Estimated by a model fitted to DFT

- 4H-SiC, Ge(Si)-Be(i) complex: estimated DFT-HSE06 (remark: shallow levels aren't counted) transition level above valence band (+2/0) 2.04 eV
- alpha-quartz SiO2 (space group P3221), Sc on Si's site next to interstitial K: ML-estimated DFT-HSE06 (remark: shallow levels aren't counted) transition level below conduction band (0/-2) 0.48 eV
- ZrO2 (space group P42/nmc), Pd migration by the interstitial mechanism, tetragonal, charge +2: ML-estimated DFT-HSE06 migration barrier 2.25 eV
- monoclinic Ga2O3, Ti(Ga)-K(i) complex: ML-estimated DFT-HSE06 binding energy (positive if they attract) (between neutral defects) 0.07 eV
- zincblende InP (space group F-43m), Zn(In)-In(i) complex: estimated DFT-HSE06 binding energy (positive if they attract) (Zn_In(-1) + In_i(+3) → Zn_In–In_i(+2)) 1.64 eV
- HfO2 (space group Pca21), Sn(Hf)-Ta(Hf) complex: estimated DFT-HSE06 binding energy (positive if they attract) (Sn_Hf(0) + Ta_Hf(+1) → Sn_Hf–Ta_Hf(+1)) 0.13 eV
- anatase TiO2 (space group I41/amd), F(O)-Hf(Ti) complex: surrogate DFT-HSE06 binding energy (positive if they attract) (Fermi level at the conduction band's bottom) -0.1 eV
- HfSiO4 (space group I41/amd), Se on O's site next to Si on Hf's site: surrogate DFT-HSE06 binding energy (positive if they attract) (Se_O(0) + Si_Hf(-2) → Se_O–Si_Hf(-2)) 1.4 eV
- alpha-Al2O3 (space group R-3c), B(Al)-B(Al) complex: ML-estimated DFT-HSE06 (remark: shallow levels aren't counted) transition level below conduction band (-3/-4) 0.01 eV
- wurtzite GaN (space group P63mc), Ca(Ga)-Sc(Ga) complex: surrogate DFT-HSE06 binding energy (positive if they attract) (Ca_Ga(+1) + Sc_Ga(0) → Ca_Ga–Sc_Ga(+1)) 0.07 eV
- 2H-AlN, Sc(Al)-Cl(i) complex: ML-DFT-HSE06 (remark: shallow levels aren't counted) transition level above valence band (+1/0) 3.03 eV
- β-Si3N4, Hf(Si)-Sc(Si) complex: ML-DFT-HSE06 (remark: shallow levels aren't counted) transition level above valence band (-1/-2) 5.06 eV